These calculated values have been blurred a little, so none is exact

wurtzite AlN in P63mc, Si substituting for Al beside Ge substituting for Al
functional: approximate HSE06
binding energy in the neutral charge state: 2 eV

bixbyite In2O3 in Ia-3, first-neighbour pair formed by W substituting for In and Sn substituting for In
functional: approximate HSE06
binding energy evaluated at mid-gap: -1.19 eV

zinc-blende InP, nearest-neighbor pair of a P_In substitution and an O_P substitution
functional: approximate HSE06
energy lowering upon pairing, O_P(+1) + P_In(0) → O_P–P_In(+1): 1.65 eV

argutite (GeO2), complex of Si substituting for Ge and the F-on-O substitution at nearest-neighbour separation
functional: approximate HSE06
equilibrium binding energy at the valence band's top: 0.37 eV

zinc-blende GaAs, one Ga atom in place of a host As atom and a vacant As site on neighbouring sites
functional: approximate HSE06
remark: Ga_As–v_As can rearrange into a lower defect; v_As can rearrange into a lower defect
neutral-state association energy: 1.71 eV

zinc-blende CdTe in F-43m, Ag_Cd substitution paired with an As_Te substitution
functional: approximate HSE06
binding energy (positive if they attract) (Ag_Cd(0) + As_Te(-1) → Ag_Cd–As_Te(-1)): 0.11 eV

β-Si3N4, B_Si-Si_N complex
functional: approximate HSE06
remark: B_Si–Si_N(0) can rearrange into a lower defect; B_Si–Si_N can rearrange into a lower defect
binding energy (positive if they attract) (B_Si(-1) + Si_N(+1) → B_Si–Si_N(0)): 1.81 eV

hexagonal La2O3, Ge on La's site next to Zr on La's site
functional: approximate HSE06
remark: Ge_La–Zr_La(0) has rearranged away from the named sites; the host may rearrange around Ge_La–Zr_La(0)
complex binding energy, Ge_La(-1) + Zr_La(+1) → Ge_La–Zr_La(0): 0.83 eV

α-Al2O3, first-neighbour pair formed by a single Y atom replacing Al and N occupying one O site
functional: approximate HSE06
binding energy of the +1 complex: 0.59 eV

diamond cubic Si, Au_Si-P_Si pair
functional: approximate HSE06
binding energy of the pair in charge state 0: 1.18 eV

zinc-blende AlAs in F-43m, complex of the V_Al defect and the Te-on-As substitution at nearest-neighbour separation
functional: approximate HSE06
remark: v_Al can rearrange into a lower defect
binding energy (positive if they attract) (Te_As(+1) + v_Al(0) → Te_As–v_Al(+1)): 0.75 eV

HfZrO4 in Pc, Ti replacing a Hf atom paired with a H atom at an interstitial site, an ordered alloy
functional: approximate HSE06
pair binding energy at total charge -2: 0.64 eV

wurtzite GaN in P63mc, C substituting for N next to a H_i interstitial
functional: approximate HSE06
binding energy for all-neutral constituents: 4.15 eV

tungstenite (WS2) in P63/mmc, complex of tantalum in place of one tungsten atom and a missing sulfur atom
functional: approximate HSE06
binding energy for all-neutral constituents: -0.28 eV

β-Ga2O3 in C2/m, one O atom in an interstitial position adjacent to Sn on the Ga sublattice
functional: approximate HSE06
binding energy in the neutral charge state: 0.95 eV

zinc-blende GaP, nearest-neighbour configuration of Te at a site normally held by P and a single N atom replacing P
functional: approximate HSE06
remark: the host may rearrange around N_P–Te_P(-1)
binding energy of the complex formed via N_P(0) + Te_P(+1) + 2 e⁻ → N_P–Te_P(-1): 1.02 eV

germanium, complex of an As atom occupying a Ge site and a vacancy on the Ge site
functional: approximate HSE06
defect-pair binding energy for As_Ge(+1) + v_Ge(-4) → As_Ge–v_Ge(-3): 2.18 eV

4H-SiC, Al-on-Si substitution immediately neighbouring the Si vacancy
functional: approximate HSE06
remark: Al_Si–v_Si(0) can rearrange into a lower defect; Al_Si–v_Si can rearrange into a lower defect; v_Si can rearrange into a lower defect
fixed-charge binding energy (q = 0): 0.19 eV

monoclinic ZrO2 in P21/c, F_O-Nb_Zr pair
functional: approximate HSE06
binding energy in the neutral charge state: 1.4 eV

monoclinic HfO2, single Nb atom replacing Hf and S on the O sublattice side by side
functional: approximate HSE06
remark: a level of Nb_Hf–S_O may be missing
binding energy (positive if they attract) (Nb_Hf(+1) + S_O(0) → Nb_Hf–S_O(+1)): 0.43 eV

anatase TiO2, substitutional N on the O sublattice next to a vacancy on the O site
functional: approximate HSE06
remark: N_O–v_O(+1) is lower with its parts further apart; a level of N_O–v_O may be missing
binding energy with pair and constituents neutral: 1.86 eV

α-quartz SiO2 in P3221, Al at a site normally held by Si paired with the Na_i defect at nearest-neighbour distance
functional: approximate HSE06
charge-neutral pair binding energy: 7.17 eV

InGaZnO4 in P2/m, interstitial O paired with a single O interstitial at nearest-neighbour distance, an ordered alloy
functional: approximate HSE06
E_B (neutral): -0.62 eV

sinoite (Si2N2O), substitutional F on the O sublattice next to N on the O site
functional: approximate HSE06
pair binding energy for a Fermi level at the valence band's top: -0.27 eV